crystal	symmetry	functional	result
Hf10Si7	P-31m	ML-r2SCAN	maximum plasma energy ħω_p 3.4 eV
La3Zr9Zn4Ag12	I4/mmm, no. 139	ML-r2SCAN	Young's modulus 89 GPa